ML estimates:

ML-r²SCAN+rVV10 and r²SCAN run on hexagonal KSnP (P63mc, #186) finished: elastic constant (C44) = 15.6 GPa
ML-DFT (r2SCAN) run on hexagonal Ca5Si8Ru4 (P-62m, #189) finished: elastic constant (C44) = 56.3 GPa
ML-DFT (r2SCAN) run on trigonal Ca6Ac6ZnPd10N (P-3m1, #164) finished: elastic constant (C44) = 21.4 GPa
ML-DFT (r2SCAN) run on rhombohedral SrCa2Ni9 (R-3m, #166) finished: elastic constant (C44) = 52.4 GPa
ML-DFT (r2SCAN) run on tetragonal Co2IrPt3Si4 (P-4m2, #115) finished: elastic constant (C44) = 88.8 GPa
ML-DFT (r2SCAN) run on orthorhombic La3Mg2TlSn6 (Cmcm, #63) finished: elastic constant (C44) = 27.9 GPa
ML-DFT (r2SCAN) run on monoclinic LaTaIr2Al (C2/m, #12) finished: elastic constant (C44) = 31.9 GPa
ML-DFT (r2SCAN) run on tetragonal Ca2SrAg3 (P4/mmm, #123) finished: elastic constant (C44) = 15.7 GPa